FeTaS₄ in C2/c | ML-DFT-r2SCAN | intensity of the strongest IR band: 702 km/mol
MgZrNi₂Sb₂ in I4̄2d | ML-DFT-r2SCAN | maximum longitudinal g coefficient: 5 mV m/N
C2/m SrBi₂O₄(100) deposited on P2₁/m ZrSe₃(001) | ML-r2SCAN+rVV10 | shortest distance across the interface: 3.56 Å
Na₂Ge in Pnma | ML-DFT-r2SCAN | B/G ratio: 1.86